Approximate values: calculated results with some random noise added.

Q: What is the approximate r²SCAN metastable (0/−1) level relative to the valence band maximum for the complex formed by interstitial Cu and a La atom occupying an Al lattice site (Cu_i–La_Al) in α-Al2O3 (remark: the host may rearrange around La_Al–Cu_i(-1))? A: 6.0 eV.
Entry for the complex formed by interstitial H and a La atom occupying a Zr lattice site (H_i–La_Zr) in baddeleyite (ZrO2) (remark: the host may rearrange around La_Zr–H_i(+2); the host may rearrange around La_Zr(+1)): approximate HSE06 pair binding energy for La_Zr⁺¹ + H_i⁺¹ -> (La_Zr–H_i)⁺² (positive = bound) = 0.5 eV.
For a system consisting of sulfur substituted for arsenic or phosphorus at the interface between In0.5Al0.5As and the InP(001) substrate (incorporated dose: 1.43x10^14 at/cm2), the approximate HSE06 relative energy (P site in the 2nd atomic layer of InP vs. main interface site) is 0.00 eV.
Turning to tin substituted for gallium or indium at the interface between In0.25Ga0.75N and the GaN(0001) substrate (incorporated dose: 2.85x10^14 at/cm2), the approximate HSE06 bulk-to-interface segregation energy ΔE_seg (In0.25Ga0.75N bulk reference) amounts to 0.03 eV.
In the case of a bilayer with BiTeCl on top of PtO2 (remark: this method failed a lab check: barrier for holes), the VBM of the bottom layer relative to the top layer from approximate r2SCAN+rVV10 with HSE06 band edges is about -1.35 eV.
The barrier to migration in the [0 0 1] direction that approximate r²SCAN assigns to migration of the Ge interstitial in α-quartz SiO2 (doubly positive) is about 0.3 eV.
In this work, the impurity energy in bulk germanium relative to bulk silicon for In substituting for Ge or Si at the Ge/Si(111) heterointerface (incorporated dose: 1.95x10^14 at/cm2) at the approximate r²SCAN level is about -0.54 eV.
The approximate HSE06 (+1/0) level relative to the valence band maximum for an Al atom occupying a Sn lattice site (Al_Sn) in cassiterite (SnO2) is 0.70 eV.
The approximate HSE06 barrier to migration in the [1 2 -1] direction for Ti migration by the interstitial mechanism in LaAlO3 (R-3c, rhombohedral, charge +2) (remark: At the highest saddle the closed shell isn't the lowest electronic state; If the spin changes on the way, to 2 unpaired electrons, the barrier in r2SCAN could be as low as 0.64 eV; If the spin changes on the way, to 2 unpaired electrons, the barrier in HSE06 could be as low as 0.59 eV) is about 0.9 eV.
Using approximate HSE06, we find that the highest saddle-point energy for solute jumps for vacancy-mediated Sn diffusion on the C sublattice in diamond-cubic C (doubly negative) (remark: r2SCAN's barrier changed by -0.90 eV from the smaller supercell to the larger, so it may not be converged in the cell's size) is 9.92 eV.
Method: approximate r²SCAN; property: segregation energy relative to bulk silicon; structure: Mg substituting for Ge or Si at the Ge/Si(110) heterointerface (incorporated dose: 1.59x10^14 at/cm2); value: about -1.0 eV.
